Machine-learning estimates, not calculations

| Formula | Symmetry | Case | Method | Remark | (2-/3-) charge transition level above the VBM [eV] |
|---|---|---|---|---|---|
| HfO2 | Pca21 | Mg on Hf's site next to Nb on Hf's site | ML-HSE | shallow levels aren't counted | 4.9 |